Task: estimate the ML-DFT (r2SCAN) result for tetragonal Ba4MgAg3 (#119).
Answer: width of the hyperbolic region 0.000 eV

Task: estimate the ML-DFT (r2SCAN) result for Ru2AgIn4 (R-3m).
Answer: width of the hyperbolic region 0.000 eV

Task: estimate the ML-DFT (r2SCAN) result for Y2CoRu3Si4 (P-4m2).
Answer: width of the hyperbolic region 0.000 eV

Q: What does ML-DFT (r2SCAN) give for monoclinic ZnSe3Ga3 (#11)?
A: The width of the hyperbolic region is 0.534 eV.

Task: estimate the ML-DFT (r2SCAN) result for orthorhombic La3IrGa (#69).
Answer: width of the hyperbolic region 0.000 eV

Q: What does ML-DFT (r2SCAN) give for rhombohedral Y4Ru2Ag (#166)?
A: The width of the hyperbolic region is 0.000 eV.

Task: estimate the ML-DFT (r2SCAN) result for hexagonal Ti2RhGe3 (#194).
Answer: width of the hyperbolic region 0.000 eV

Q: What does ML-DFT (r2SCAN) give for TiZrC2 (R-3m)?
A: The width of the hyperbolic region is 0.000 eV.

Q: What does ML-DFT (r2SCAN) give for rhombohedral Sc4RhAg2In (#166)?
A: The width of the hyperbolic region is 0.000 eV.

Q: What does ML-DFT (r2SCAN) give for Ba6In6Ge7Pt3Rh3 (P4mm)?
A: The width of the hyperbolic region is 0.001 eV.

Task: estimate the ML-DFT (r2SCAN) result for Sr2Zn3Sn5 (P-4m2).
Answer: width of the hyperbolic region 0.462 eV

Task: estimate the ML-DFT (r2SCAN) result for monoclinic TiSn4Ga3 (#12).
Answer: width of the hyperbolic region 0.000 eV

Q: What does ML-DFT (r2SCAN) give for orthorhombic Sc2Ru3Ge5 (#72)?
A: The width of the hyperbolic region is 0.000 eV.

Q: What does ML-DFT (r2SCAN) give for hexagonal LaTa6Sn2S8 (#186)?
A: The width of the hyperbolic region is 0.105 eV.

Q: What does ML-DFT (r2SCAN) give for orthorhombic La2HfZn3 (#65)?
A: The width of the hyperbolic region is 0.000 eV.

Task: estimate the ML-r²SCAN+rVV10 result for Ac4YAm3Pb8Se16 (P2/m).
Answer: width of the hyperbolic region 0.000 eV

Task: estimate the ML-DFT (r2SCAN) result for orthorhombic Ir2CoPt (#47).
Answer: width of the hyperbolic region 0.000 eV

Task: estimate the ML-DFT (r2SCAN) result for tetragonal Pt9CuAl2 (#123).
Answer: width of the hyperbolic region 0.000 eV

Q: What does ML-DFT (r2SCAN) give for tetragonal ZrRh4ZnGe2 (#123)?
A: The width of the hyperbolic region is 0.000 eV.

Task: estimate the ML-DFT (r2SCAN) result for SrCaCd2Si2 (P-3m1).
Answer: width of the hyperbolic region 0.000 eV

Task: estimate the ML-DFT (r2SCAN) result for SrCaLa16AlGa4Pt3 (C2/m).
Answer: width of the hyperbolic region 0.000 eV

Q: What does ML-DFT (r2SCAN) give for tetragonal GdNiAlC (#129)?
A: The width of the hyperbolic region is 0.000 eV.

Q: What does ML-DFT (r2SCAN) give for Ti3HRh (Cmcm)?
A: The width of the hyperbolic region is 0.000 eV.

Q: What does ML-DFT (r2SCAN) give for Ba2Pt4SnGa3 (P-4m2)?
A: The width of the hyperbolic region is 0.000 eV.

Q: What does ML-DFT (r2SCAN) give for rhombohedral BaAgZn2 (#160)?
A: The width of the hyperbolic region is 0.000 eV.

Q: What does ML-DFT (r2SCAN) give for tetragonal La2FeNiSi2 (#115)?
A: The width of the hyperbolic region is 0.000 eV.

Task: estimate the ML-DFT (r2SCAN) result for WPtGe (Pnma).
Answer: width of the hyperbolic region 0.000 eV

Q: What does ML-DFT (r2SCAN) give for orthorhombic Sr3Si4Cu4 (#71)?
A: The width of the hyperbolic region is 0.000 eV.

Task: estimate the ML-DFT (r2SCAN) result for monoclinic Rh4Ga3Sb (#6).
Answer: width of the hyperbolic region 0.003 eV

Task: estimate the ML-r²SCAN+rVV10 result for monoclinic La2AuSP (#11).
Answer: width of the hyperbolic region 0.001 eV

Task: estimate the ML-DFT (r2SCAN) result for monoclinic Hf4Ti3In3Co (#11).
Answer: width of the hyperbolic region 0.000 eV

Q: What does ML-DFT (r2SCAN) give for tetragonal Sr5Mg6Zn6Ge6Pt3 (#139)?
A: The width of the hyperbolic region is 0.000 eV.